Surrogate-model predictions for materials that may not exist (not calculations):

With ML-HSE06 with spin–orbit coupling, we obtain for the interface of gallium arsenide with In₀.₆₈₇₅Ga₀.₃₁₂₅As on GaAs(001) (remark: this method failed a lab check) a valence-band offset (GaAs minus In₀.₆₈₇₅Ga₀.₃₁₂₅As) of -0.25 eV.
Calculations on the interface of Al₀.₃₇₅Ga₀.₆₂₅As with In₀.₁₈₇₅Al₀.₈₁₂₅As₀.₃₁₂₅P₀.₆₈₇₅ on GaAs(001) with ML-HSE06 with spin–orbit coupling (remark: this method failed a lab check) yield a valence-band offset (Al₀.₃₇₅Ga₀.₆₂₅As minus In₀.₁₈₇₅Al₀.₈₁₂₅As₀.₃₁₂₅P₀.₆₈₇₅) of 0.52 eV.
With ML-HSE06 with spin–orbit coupling, we obtain for GaAs0.25P0.75/In0.25Al0.75As on InP(110) (remark: this method failed a lab check) a valence-band offset (GaAs₀.₂₅P₀.₇₅ minus In₀.₂₅Al₀.₇₅As) of 0.29 eV.
With ML-HSE06 with spin–orbit coupling, we obtain for the interface of silicon with In₀.₃₁₂₅Ga₀.₆₈₇₅P on Si₀.₉₃₇₅Ge₀.₀₆₂₅(110) (remark: this method failed a lab check) a valence-band offset (Si minus In₀.₃₁₂₅Ga₀.₆₈₇₅P) of -0.03 eV.